Estimates, from a fitted model

For each compound: ML-estimated direct gap [eV]; ML-estimated Debye characteristic temperature [K]; ML-estimated optical dielectric constant; ML-estimated thermal conductivity [W/(m K)]; ML-estimated mean atomic volume [Å³]
Si0.68SGe0.32: 2.3 286 6.9 3.05 22.1
Ir0.91Se0.8Te1.2: 0.73 223 17 6.0 22.0
Ge2Li2Se8Sr3: 2.3 221 5.5 0.94 25.8
Ge0.99Ga0.01: 0.8 352 17 17.3 22.9
NbCu3S0.4Se3.6 (P-43m, no. 215): 2.4 244 6.4 2.61 22.1
SrSnS3: 2.0 286 6.8 1.02 23.0
GaK2N2Na (Ibam, no. 72): 2.7 346 4.2 2.38 17.30
Ba6Na2S18TeTi4: 1.7 246 6.1 0.54 25.2
Ga2S3TeTl2: 1.8 173 7.7 0.62 25.9
Al4C4Ge (P6_3mc, no. 186): 2.9 726 7.2 12.1 11.70
Si0.096Ge0.882Al0.0011Sn0.0209: 0.9 364 16 8.0 22.7
Ag2ErO4: 1.3 339 7.7 2.75 12.48
Sm2CdSe4 (P-42m): 1.7 197 6.5 1.62 28.4
Ag2CdS4Si: 3.0 230 5.5 0.56 21.9
TbGaO3: 6.2 511 3.9 5.7 11.34
As3BSr3: 1.3 227 7.5 1.72 27.9